At the ML-r2SCAN level, YAl(BO3)2 (space group No. 148) shows a binding energy of the electron polaron of 329 meV.